# Neural-network predictions for materials that may not exist (not first-principles results)

Q: What does ML-r²SCAN+rVV10 give for C9H8O4S (P-1, triclinic)?
A: The average electron effective mass is 5.3 m₀.

Task: estimate the ML-r2SCAN result for Ca2Dy2BiWClO8 (Pmma, orthorhombic).
Answer: average electron effective mass 0.94 m₀

Task: estimate the ML-r²SCAN+rVV10 result for C13H10Cl2O3 (P-1, triclinic).
Answer: average electron effective mass 7.7 m₀

Task: estimate the ML-r2SCAN result for Ba3Ti2O7 (R3).
Answer: average electron effective mass 2.73 m₀

Task: estimate the ML-r2SCAN result for RbKBeH4 (Cmcm, orthorhombic).
Answer: average electron effective mass 0.72 m₀

Task: estimate the ML-r²SCAN+rVV10 result for C24H38N8O8 (P-1, triclinic).
Answer: average electron effective mass 10.3 m₀

Q: What does ML-r²SCAN+rVV10 give for K3InSe3 (C2/m, monoclinic)?
A: The average electron effective mass is 0.32 m₀.

Q: What does ML-r²SCAN+rVV10 give for MgBe4Te5 (Cmc2_1, orthorhombic)?
A: The average electron effective mass is 0.46 m₀.

Q: What does ML-r2SCAN give for KCuC2 (Immm, orthorhombic)?
A: The average electron effective mass is 0.47 m₀.

Task: estimate the ML-r²SCAN+rVV10 result for C8H6Cl4CuN4 (P21/c).
Answer: average electron effective mass 14.0 m₀

Q: What does ML-r2SCAN give for RaSnBiIO8 (P312, trigonal)?
A: The average electron effective mass is 0.68 m₀.

Q: What does ML-r2SCAN give for ordered Cs1.5NaLi1.5TiO4 (P1, triclinic)?
A: The average electron effective mass is 0.91 m₀.

Q: What does ML-r²SCAN+rVV10 give for Ta3Bi2I3Cl2O10 (Cm)?
A: The average electron effective mass is 0.59 m₀.

Q: What does ML-r2SCAN give for Tl6ZnRu2W6O22 (C2/m, monoclinic)?
A: The average electron effective mass is 1.57 m₀.

Q: What does ML-r²SCAN+rVV10 give for HfSe2I2 (C2/m, monoclinic)?
A: The average electron effective mass is 1.22 m₀.

Task: estimate the ML-r²SCAN+U result for Ba2NbWO6 (P2_1, monoclinic).
Answer: average electron effective mass 0.96 m₀

Task: estimate the ML-r2SCAN result for Li(H2SO3)(HSO3) (Pc, monoclinic).
Answer: average electron effective mass 4.2 m₀

Q: What does ML-r²SCAN+rVV10 give for POF (P21)?
A: The average electron effective mass is 1.41 m₀.

Q: What does ML-r2SCAN give for KSb3O6(TeO3)2 (P-1, triclinic)?
A: The average electron effective mass is 0.91 m₀.

Q: What does ML-r2SCAN give for Sc11Nb3O24 (P1, triclinic)?
A: The average electron effective mass is 7.8 m₀.

Task: estimate the ML-r2SCAN result for La(TiO3)(OH) (P2_12_12_1, orthorhombic).
Answer: average electron effective mass 5.2 m₀

Q: What does ML-r2SCAN give for Cd(OH)F (P2_12_12_1, orthorhombic)?
A: The average electron effective mass is 0.38 m₀.

Q: What does ML-r2SCAN give for InNbO2F2 (Pca21)?
A: The average electron effective mass is 2.19 m₀.

Task: estimate the ML-r²SCAN+rVV10 result for YHCl2 (R3m).
Answer: average electron effective mass 1.61 m₀

Task: estimate the ML-r²SCAN+rVV10 result for C9H5Au3 (P2_1/c, monoclinic).
Answer: average electron effective mass 0.64 m₀

Q: What does ML-r²SCAN+rVV10 give for Cs2PuGaSCl7 (Pmn2_1, orthorhombic)?
A: The average electron effective mass is 20.2 m₀.

Q: What does ML-r2SCAN give for Ba3SrCa2O6 (P2_1, monoclinic)?
A: The average electron effective mass is 0.68 m₀.

Task: estimate the ML-r2SCAN result for Sr4Bi2O (I4mm).
Answer: average electron effective mass 0.231 m₀

Q: What does ML-r²SCAN+rVV10 give for CsPaH2Br8 (P-1, triclinic)?
A: The average electron effective mass is 34 m₀.

Task: estimate the ML-r²SCAN+rVV10 result for Y2InAlSe5 (Cmc2_1, orthorhombic).
Answer: average electron effective mass 0.71 m₀

Task: estimate the ML-r²SCAN+U result for LiMnInF6 (P2_1, monoclinic).
Answer: average electron effective mass 0.61 m₀

Task: estimate the ML-r²SCAN+rVV10 result for KAcS2 (R-3m, rhombohedral).
Answer: average electron effective mass 0.61 m₀